# Estimates from a network trained on simulations (not simulated directly)

With ML-r²SCAN with HSE06 band edges, we obtain for Zn on Cu's site in CuPN2 (I-42d) (remark: further charges may be stable) an Ec − ε(0/+) of 0.00 eV.
With ML-HSE06 hybrid DFT, we obtain for a substitutional nitrogen impurity at the selenium site in trigonal Pt2TlSe3 (P-3m1) (remark: further charges may be stable) an Ec − ε(0/+) of 1.06 eV.
With ML-DD-RSH-CAM, we obtain for a substitutional yttrium impurity at the calcium site in tetragonal ZrHo2CaN4 (I4/mmm) (remark: further charges may be stable; 4f levels left out) an Ec − ε(0/+) of 0.00 eV.
Calculations on Cl on S's site in SrY2S4 (Pnma) with ML-r²SCAN with HSE06 band edges (remark: further charges may be stable) yield an Ec − ε(0/+) of 0.04 eV.
Calculations on a substitutional antimony impurity at the silicon site in trigonal Zn3SiBi2O8 (P3) with ML-HSE06 hybrid DFT (remark: further charges may be stable) yield an Ec − ε(0/+) of 1.48 eV.
With ML-DD-RSH-CAM, we obtain for O on Sb's site in ZrRhSb (F-43m) (remark: further charges may be stable) an Ec − ε(0/+) of 1.27 eV.
With ML-HSE06 hybrid DFT, we obtain for Cl on O's site in Zn2V2O7 (C2/c) (remark: further charges may be stable) an Ec − ε(0/+) of 1.70 eV.
Calculations on B on Si's site in BaSr2MgSi2O8 (P-3m1) with ML-DD-RSH-CAM (remark: further charges may be stable) yield an Ec − ε(0/+) of 6.61 eV.
With ML-r²SCAN with HSE06 band edges, we obtain for a substitutional titanium impurity at the silicon site in tetragonal MgCuAgSiSe4 (I-4) (remark: further charges may be stable) an Ec − ε(0/+) of 1.98 eV.
With ML-HSE06 hybrid DFT, we obtain for the hydrogen interstitial in monoclinic Nb2SiTe4 (P21/c) (remark: further charges may be stable) an Ec − ε(0/+) of 0.16 eV.
Calculations on an yttrium interstitial in monoclinic VYO4 (P2/c) with ML-HSE06 hybrid DFT (remark: further charges may be stable) yield an Ec − ε(0/+) of 0.97 eV.
With ML-r²SCAN with HSE06 band edges, we obtain for W on C's site in Ca2C3 (C2/m) (remark: further charges may be stable) an Ec − ε(0/+) of 0.98 eV.